| formula | space group | case | method | result |
|---|---|---|---|---|
| FeRhNiGa | F-43m, #216 | (110)-oriented surface | ML-RPBE | adsorption energy of H by RPBE -0.47 eV |
| CrCu3Si8P12 | P1, #1 | (102)-oriented surface | an ML model of the study of adsorption in HSE06+D4 (starting from r²SCAN's structures) | adsorption energy of O by HSE06+D4 -0.67 eV |
| Sc5RuSb3 | P63/mcm, #193 | (10-10)-oriented surface | ML-r²SCAN | adsorption energy of H by r2SCAN -1.07 eV |
| NaYAs2O7 | C2 | (101) surface | an ML model of the study of adsorption in HSE06+D4 (starting from r²SCAN's structures) | adsorption energy of F by HSE06+D4 1.01 eV |
| NiZn5 | P4/mmm, #123 | (103)-oriented surface | ML-RPBE | adsorption energy of H by RPBE 0.01 eV |
| ScCo3 | Pm-3m, #221 | (111)-oriented surface | ML-RPBE | adsorption energy of OH by RPBE -1.13 eV |
| Rb3AlSb2 | P21, #4 | (001)-oriented surface | ML-RPBE | adsorption energy of N by RPBE 1.25 eV |
| TaNi5Rh2 | P4/nmm, #129 | (114)-oriented surface | an ML model of the study of adsorption in HSE06 (starting from r²SCAN's structures) | adsorption energy of O by HSE06 -0.66 eV |
| Ti5C4H | P3m1, #156 | (0001)-oriented surface | ML-RPBE | adsorption energy of N by RPBE -1.75 eV |
| Y4Ni2Zn5 | P2/m, #10 | (111)-oriented surface | an ML model of the study of adsorption in HSE06+D4 (starting from r²SCAN's structures) | adsorption energy of CH3 by HSE06+D4 0.04 eV |
| Zr3WO4 | C2/c, #15 | (11-1)-oriented surface | ML-RPBE | adsorption energy of O by RPBE -1.90 eV |
| MgCo2Si | P4/mmm, #123 | (110)-oriented surface | ML-r²SCAN | adsorption energy of N by r2SCAN -1.07 eV |